Surrogate-model predictions for materials that may not exist.

Formula & Method & Remark & Work of separation [J/m²] \\
\hline
CuAu(101)/KBr(110) interface & ML-r²SCAN+rVV10 & this method failed a lab check & 0.48 \\
Al3Sc(111)/Mo-ended MoC(0001) interface & ML-r²SCAN+rVV10 & this method failed a lab check & 3.83 \\